ML-r2SCAN predicts that hexagonal Cu$_3$SiV$_4$ (No. 194) has an absorptive part of the interband relative permittivity at 1 eV of 43.4.
ML-r2SCAN predicts that Hf8Nb3Al4Fe3Pt9 (P3m1) has an absorptive part of the interband relative permittivity at 1 eV of 32.2.
ML-r2SCAN gives monoclinic AgMg$_2$Rh$_2$ (No. 12) an absorptive part of the interband relative permittivity at 1 eV of 33.6.
ML-r2SCAN gives monoclinic GaIn$_3$Y$_2$ (No. 8) an absorptive part of the interband relative permittivity at 1 eV of 34.2.
ML-r2SCAN predicts that orthorhombic AlBTi (No. 63) has an absorptive part of the interband relative permittivity at 1 eV of 24.0.
ML-r2SCAN gives orthorhombic Bi$_5$Cd$_2$Mg (No. 55) an absorptive part of the interband relative permittivity at 1 eV of 58.
ML-r2SCAN predicts that tetragonal BiRuSn (No. 139) has an absorptive part of the interband relative permittivity at 1 eV of 26.2.
ML-r2SCAN predicts that orthorhombic IrV$_2$Zn (No. 38) has an absorptive part of the interband relative permittivity at 1 eV of 42.2.
ML-r2SCAN predicts that monoclinic BrCu$_2$Zn$_2$ (No. 12) has an absorptive part of the interband relative permittivity at 1 eV of 18.6.
ML-r2SCAN predicts that BMgNi2 (Pnma) has an absorptive part of the interband relative permittivity at 1 eV of 33.5.
ML-r2SCAN predicts that tetragonal Nb$_2$PtRh$_9$ (No. 123) has an absorptive part of the interband relative permittivity at 1 eV of 71.
ML-r2SCAN predicts that monoclinic Ca$_4$Rh$_2$Ru (No. 11) has an absorptive part of the interband relative permittivity at 1 eV of 22.8.
ML-r2SCAN gives tetragonal GaNd$_6$Y (No. 123) an absorptive part of the interband relative permittivity at 1 eV of 47.9.
ML-r2SCAN predicts that rhombohedral Ag$_{10}$Ge$_7$Y$_{15}$ (No. 146) has an absorptive part of the interband relative permittivity at 1 eV of 29.0.
ML-r2SCAN predicts that orthorhombic Ba$_2$In$_5$Pd$_4$ (No. 69) has an absorptive part of the interband relative permittivity at 1 eV of 30.0.
ML-r2SCAN gives hexagonal C$_4$Ga$_3$Hf$_2$ (No. 194) an absorptive part of the interband relative permittivity at 1 eV of 2.14.
ML-r2SCAN predicts that Mg2Cu3GaMn4 (P-4m2) has an absorptive part of the interband relative permittivity at 1 eV of 41.2.
ML-r2SCAN gives tetragonal Ag$_4$RhSn$_5$ (No. 123) an absorptive part of the interband relative permittivity at 1 eV of 42.2.
ML-r2SCAN+rVV10 predicts that monoclinic Pd$_2$TaTe$_3$ (No. 11) has an absorptive part of the interband relative permittivity at 1 eV of 10.4.
ML-r2SCAN gives trigonal Cu$_2$Sc$_4$Zn$_3$ (No. 164) an absorptive part of the interband relative permittivity at 1 eV of 30.3.
ML-r2SCAN+rVV10 gives monoclinic Te$_3$V$_2$ (No. 11) an absorptive part of the interband relative permittivity at 1 eV of 12.8.
ML-r2SCAN predicts that cubic Ac$_6$Cd$_{23}$P (No. 225) has an absorptive part of the interband relative permittivity at 1 eV of 49.9.
ML-r2SCAN gives Y4RuIr3 (P4/mmm) an absorptive part of the interband relative permittivity at 1 eV of 42.4.
ML-r2SCAN predicts that tetragonal Au$_4$Ge$_3$PdSr$_2$ (No. 115) has an absorptive part of the interband relative permittivity at 1 eV of 21.4.